ML estimates for real and hypothetical materials (not simulated directly).

We ran ML-HSE06 on monoclinic Ba6TeSe5 (C2/m, No. 12) and found that its below-bandgap Fresnel reflectance is 0.138.
When tetragonal Mn2Co2In3 (I4/mmm, No. 139) is calculated with ML-r²SCAN, the electronic DOS g(EF) is 0.400 per eV per atom.